Estimates, from a fitted model

# ML-estimated E_g [eV]; ML-estimated volume per atom [Å^3]; ML-estimated enthalpy of formation ΔH_f [eV/atom]; ML-estimated bulk modulus [GPa]; ML-estimated characteristic Debye temperature [K]
Al0.73In0.27N, 3.87 11.6 -1.18 180 680
MgN<sub>2</sub>, 2.88 11.4 -0.31 86 573
K<sub>2</sub>CdSnS<sub>4</sub>, 2.85 26 -1.03 22.6 208
Bi<sub>0.85</sub>Y<sub>0.15</sub>F<sub>3</sub>, 4.73 13.9 -2.67 48.3 257
Ba<sub>2</sub>FeLaO<sub>5</sub>, 2.52 16.9 -2.89 91 342
Ge2.82Si0.18Bi3O10.5, 3.70 14.6 -1.67 67 317
Fe1.89Ni0.11O3 [R-3c], 2.11 10.1 -1.69 208 579
Cd<sub>2</sub>BiAsO<sub>6</sub>, 3.01 14.2 -1.43 85 289
NaTb<sub>2</sub>Ag<sub>3</sub>Se<sub>5</sub> [Cmcm], 1.70 24 -1.21 52 207
Cr<sub>3</sub>AlO<sub>10</sub> [P-1], 1.98 14.2 -1.88 28.1 348
Pb<sub>3</sub>Ti<sub>2</sub>O<sub>5</sub>F<sub>4</sub>, 3.43 13.9 -2.63 69 272
Zn<sub>5</sub>Cd<sub>19</sub>P<sub>12</sub> [P-62m], 0.73 21 -0.17 64 225
CuIn<sub>0.17</sub>Te<sub>2</sub>Y<sub>0.83</sub>, 0.78 27 -0.90 44.2 206
Ag<sub>4</sub>P<sub>1.6</sub>As<sub>0.4</sub>S<sub>7</sub>, 2.37 21 -0.26 36.2 196
CdSi<sub>0.92</sub>C<sub>0.08</sub>N<sub>2</sub>, 3.12 12.0 -0.66 174 522
K<sub>0.94</sub>Cs<sub>0.06</sub>CuCl<sub>3</sub>, 2.24 25 -1.40 18.1 190
TlEuS<sub>2</sub>, 1.47 26 -1.48 46.2 186
LiNbO6S, 3.63 12.3 -2.21 46.5 427
Sr<sub>4</sub>Ti<sub>2</sub>PtO<sub>10</sub>, 2.32 13.0 -2.94 129 429
Li<sub>2</sub>Zn<sub>2</sub>S<sub>0.01</sub>Se<sub>2.99</sub> [C2/c], 2.98 20 -1.09 47.0 284
Na<sub>2</sub>MgBr<sub>4</sub>, 6.11 28 -1.85 21.1 202
Rb<sub>2</sub>Ge(AsSe<sub>3</sub>)<sub>2</sub> [P-3], 1.59 30 -0.60 17.5 158
CuNiC<sub>3.97</sub>O<sub>0.03</sub>N<sub>4</sub>, 2.65 16.6 0.31 37.7 253
Mn<sub>4</sub>Sb<sub>2</sub>I<sub>3</sub>, 1.73 29 -0.43 23.9 157
VZn<sub>1.94</sub>Mg<sub>0.06</sub>N<sub>3</sub>, 2.15 11.6 -0.56 150 507
Cs<sub>2</sub>NaP<sub>7</sub>, 2.13 30 -0.49 13.6 186
Hg<sub>7.5</sub>As<sub>3.48</sub>P<sub>0.52</sub>F<sub>6</sub>, 1.67 20 -1.02 41.5 150
Cs<sub>2</sub>Li<sub>2</sub>TiS<sub>4</sub>, 3.09 27 -1.58 20.5 213
La0.93Ce0.07P3O9, 7.81 13.8 -2.87 67 408
K<sub>0.25</sub>Li<sub>0.75</sub>TaO<sub>3</sub>, 4.12 11.4 -2.92 158 519
LiSbC<sub>2</sub>N<sub>2</sub>Cl<sub>2</sub>F<sub>6</sub>, 4.67 16.6 -1.38 10.3 186
Nd<sub>2</sub>Ti<sub>4</sub>O<sub>11</sub>, 3.34 12.1 -3.50 153 514